Properties predicted by machine learning for known or invented materials (not simulated directly):

compound & space group & case & method & surface formation energy [J/m^2] \\
\hline
Sr$_{6}$Sb$_{2}$ON & #225 & (100) surface & ML-r2SCAN+rVV10 & 0.57 \\
boron (B) & #206 & (111) surface & ML-r2SCAN meta-GGA & 2.46 \\